Estimates for ideal, clean interfaces

At the ML-predicted r²SCAN+rVV10 level, hexagonal AuSn(10-11) grown on trigonal CaO2H2(0001) (remark: this method failed a lab check: work of separation) shows a work of separation of 0.38 J/m².
At the ML-predicted r²SCAN+rVV10 level, cubic Fe(110) grown on cubic YB6(110) shows a work of separation of 3.54 J/m².
According to ML-predicted r²SCAN+rVV10, Ru(0001) on Pd2Si(10−11) (Fe2P structure) (remark: this method has passed no lab check, and failed one on pairs that react) has a work of separation of 3.61 J/m².
According to ML-predicted r²SCAN+rVV10, monoclinic NbAs2(10-1) grown on tetragonal Ti5Se4(110) has a work of separation of 1.02 J/m².
According to ML-predicted r²SCAN+rVV10, R-3m Bi3Se4(0001) on Pnma Cd2GeAs4(100) (remark: this method failed a lab check: work of separation) has a work of separation of 0.32 J/m².
At the ML-predicted r²SCAN+rVV10 level, orthorhombic InOF(100) grown on trigonal BeF2(10-11) shows a work of separation of 1.24 J/m².
At the ML-predicted r²SCAN+rVV10 level, trigonal IrGe4(10-11) grown on trigonal PtSe2(0001) shows a work of separation of 0.56 J/m².
According to ML-predicted r²SCAN+rVV10, W(110) [Im-3m] grown on orthorhombic ZrGe(110) has a work of separation of 3.78 J/m².